C10H17Si3O6 [P-1] by ML-r2SCAN with spin–orbit coupling => valence spin splitting 0.00 meV
YV2BiO8 [Cc, no. 9] by ML-r2SCAN+U+rVV10 => estimated least direct gap 3.19 eV
Mg6Ti4CrAsO18 [P42nm, no. 102] by ML-r2SCAN+U and HSE06 => largest harvesting figure 0.79 GPa
Pb2Ho2O7 [P1, no. 1] by ML-r2SCAN => elastic constant (C66) 67.7 GPa